At the ML-r2SCAN+U and HSE06 level, trigonal Ta2Co4O9 in No. 165 shows an electronic dielectric constant of 4.5.